# Estimates from a network trained on simulations for materials that may not exist (not simulated directly)

Q: What does ML-r2SCAN give for the (11-20) surface of Y4N3Br (P3m1)?
A: The surface energy γ is 1.20 J/m^2.

Q: What does ML-r2SCAN with HSE06's shift give for amorphous Te-Ge-Sb-Se (33 at.% Ge, 21 at.% Sb and 11 at.% Se, balance Te) (remark: a learned potential made the glass; this method failed a lab check)?
A: The estimated Tauc band gap is 0.46 eV.

Q: What does ML-r2SCAN give for Al4CuNa2PtSi2 (I4/mmm)?
A: The estimated band gap is 0.00 eV.

Q: What does ML-r2SCAN give for BaCa2O3 (Cmcm)?
A: The bulk modulus B is 84 GPa.